1. NaCa4Al3H6O6 (P-1, no. 2): ML-HSE06 predicted band gap 5.48 eV
2. Ba16O15Se (Im-3m, no. 229), neutral v(O), at the O-rich extreme: ML-r2SCAN formation energy 5.77 eV
3. Sr5YCd2H24Ru4 (C2/m): ML-r2SCAN bulk modulus 59 GPa
4. Na3Ba3GaP4 (P63mc): ML-r2SCAN and r2SCAN+rVV10 static dielectric constant 15.5
5. Mg5Pd2Pt (Pbam, no. 55): ML-r2SCAN plasma frequency 5.33 eV
6. cesium platinum sulfide CsPt₂S₃ (R3̄m), zinc at the cesium position, in the growth that favours it most: ML-r2SCAN with HSE06 band edges (remark: further charges may be stable) formation energy with Fermi level in mid gap 2.16 eV
7. Mg2Nb7Sn6IrRu9 (I4/mmm, no. 139): ML-r2SCAN (remark: without LO-TO splitting) highest zone-center phonon frequency 278 cm⁻¹
8. Lu2InBi3O42 (Cm, no. 8): ML-r2SCAN shear modulus 7.7 GPa
9. amorphous Ge12Se63Te25: ML-r2SCAN+rVV10 (remark: a learned potential made the glass) density 4.67 g/cm³
10. InAl4Sb5 (Imm2), Al on In's site, in the growth that favours it most: ML-r2SCAN+rVV10 with HSE06 band edges (remark: further charges may be stable) formation energy with Fermi level in mid gap -0.07 eV
11. Y7Zn4Ga3Ge5 (I-43m, no. 217): ML-r2SCAN formation energy -0.75 eV per atom
12. amorphous Al54Si27Y19 oxynitride with 31% N: ML-r2SCAN+rVV10 (remark: a learned potential made the glass) Young's modulus 146 GPa